Rough figures, taken from calculations and perturbed at random

Within approximate HSE06, Mg in place of one Zr atom paired with Si on the Zr site in monoclinic ZrO2 (remark: the host may rearrange around Mg_Zr–Si_Zr(0)) is found to have a binding energy (positive if they attract) (Mg_Zr(0) + Si_Zr(0) → Mg_Zr–Si_Zr(0)) of 0.62 eV.
Within approximate HSE06, diffusing Mg interstitials in charge state +2 in rutile GeO2 is found to have a diffusion barrier (along [0 0 1]) of 0.12 eV.